These calculated values have been blurred a little, so none is exact.

Approximate r²SCAN (+2/0) charge transition level above the VBM for an antimony–antimony defect pair (Sb_Ge–Sb_Ge) in diamond-cubic Ge: about 0.77 eV.
Applied to an aluminum–carbon defect pair (Al_Si–C_Si) in 4H-SiC (P63mc), approximate HSE gives the (0/-1) charge transition level above the VBM as 0.62 eV.
For the (+2/0) charge transition level above the VBM of a silicon–tellurium defect pair (Si_Ga–Te_P) in zinc-blende GaP (F-43m), approximate r²SCAN yields about 1.60 eV.
Approximate r²SCAN | a tantalum–hydrogen defect pair (Ta_Hf–H_i) in monoclinic ordered Hf0.5Zr0.5O2 (Pc, chemically ordered alloy) | (0/-1) charge transition level above the VBM | 4.48 eV
We report the approximate r²SCAN (-1/-2) charge transition level above the VBM for a vacancy–hydrogen defect pair (Vac_B–H_i) in cubic BAs as 1.0 eV.
For the (0/-1) charge transition level above the VBM of an indium–zinc defect pair (In_Ga–Zn_Ga) in β-Ga2O3 (C2/m), approximate PBE0 yields about 1.63 eV.
When a titanium–lithium defect pair (Ti_Hf–Li_i) in monoclinic HfO2 (P21/c) is treated with approximate HSE, the (+1/0) charge transition level above the VBM is 3.1 eV.
Our approximate HSE estimate of the (+2/+1) charge transition level above the VBM for an oxygen vacancy defect (Vac_O) in monoclinic ordered Hf0.5Zr0.5O2 (Pc, chemically ordered alloy) is about 3.28 eV.
The approximate HSE data give the (-1/-2) charge transition level above the VBM for a calcium–hafnium defect pair (Ca_Al–Hf_Al) in alpha-Al2O3 (R-3c) as about 7.70 eV.
